Rough figures, taken from calculations and perturbed at random.

The transition level above valence band (+2/+1) obtained with approximate HSE for the point defect La_Hf in o-hafnia (Pca21) (remark: the host may rearrange around La_Hf(+1); the host may rearrange around La_Hf(+2)) is 0.69 eV.
With the approximate r²SCAN functional, the transition level above valence band (0/-1) for a S_C-O_C pair in cubic diamond (carbon) (remark: O_C–S_C(0) has rearranged away from the named sites; O_C–S_C(-1) has rearranged away from the named sites) works out to 3.7 eV.
The approximate r²SCAN value of the transition level above valence band (+5/+3) for a F_O-C_O pair in monoclinic HZO (HfZrO4) (Pc, ordered alloy structure) (remark: the host may rearrange around C_O–F_O(+5)) is about 2.10 eV.
Modelling an Al_Y-Al_Y pair in C-type yttria with approximate HSE, one finds that the transition level above valence band (+1/0) is about 1.4 eV.
Method: approximate PBE0; property: transition level above valence band (-2/-4); structure: a H_i-P_Si pair in tetragonal hafnium silicate (HfSiO4) (I41/amd) (remark: some electrons of P_Si–H_i(-4) may be the host's own); value: 6.7 eV.
We consider a Si_In-P_In pair in indium phosphide (InP), for which the approximate HSE transition level above valence band (+3/+2) is 0.2 eV.
